Estimated by a model fitted to DFT

With ML-predicted r2SCAN+rVV10, we obtain for a L12 ThRh3 (111)/cubic LaH2 (111) stack a work of separation of 2.64 J/m².

With ML-predicted r2SCAN+rVV10, we obtain for a cubic ScAl3 (110)/orthorhombic SiSe2 (010) stack (remark: this method failed a lab check: work of separation) a work of separation of 0.58 J/m².

Calculations on a tetragonal ZrH2 (112)/orthorhombic VB (111) stack with ML-predicted r2SCAN+rVV10 yield a work of separation of 3.14 J/m².

Calculations on a c-BN (110)/monoclinic ZrS3 (001) stack with ML-predicted r2SCAN+rVV10 yield a work of separation of 0.43 J/m².

Calculations on a cubic TiW (100) [bcc (100)]/cubic Mo3Ge (100) stack with ML-predicted r2SCAN+rVV10 yield a work of separation of 4.6 J/m².

Calculations on a hexagonal YCu5 (10-10)/hexagonal Co (10-10) stack with ML-predicted r2SCAN+rVV10 yield a work of separation of 3.63 J/m².

With ML-predicted r2SCAN+rVV10, we obtain for a L21 Co2FeAl (100)/rhombohedral Ba2NF (10-14) stack (remark: this method failed a lab check: work of separation) a work of separation of 2.24 J/m².

Calculations on Cmcm Zr3AlN(001) on Fm-3m CsF(100) with ML-predicted r2SCAN+rVV10 (remark: this method failed a lab check: work of separation) yield a work of separation of 0.72 J/m².

Calculations on P42/mnm GeO2(110) on I-42d CuAlTe2(001) with ML-predicted r2SCAN+rVV10 yield a work of separation of 1.4 J/m².

Calculations on an orthorhombic ZrSi (010)/ε-GaSe (0001) stack with ML-predicted r2SCAN+rVV10 (remark: this method failed a lab check: work of separation) yield a work of separation of 0.28 J/m².

Calculations on a NiAs-type RhTe (10-11)/cubic PbTe (111) stack with ML-predicted r2SCAN+rVV10 (remark: this method failed a lab check: work of separation) yield a work of separation of 0.44 J/m².

With ML-predicted r2SCAN+rVV10, we obtain for I4/mcm W2B(101) on Pm-3m ZrRu(100) a work of separation of 5.6 J/m².

With ML-predicted r2SCAN+rVV10, we obtain for a tetragonal WB (001)/cubic AlP (110) stack (remark: this method failed a lab check: work of separation) a work of separation of 1.78 J/m².

With ML-predicted r2SCAN+rVV10, we obtain for an orthorhombic BaPd (111)/tetragonal SnO (001) stack (remark: this method failed a lab check: work of separation) a work of separation of 0.76 J/m².

With ML-predicted r2SCAN+rVV10, we obtain for a tetragonal BiOI (001)/tetragonal BaS3 (100) stack a work of separation of 0.29 J/m².

With ML-predicted r2SCAN+rVV10, we obtain for a trigonal SiTe2 (10-10)/β′-NbRu (111) stack a work of separation of 3.06 J/m².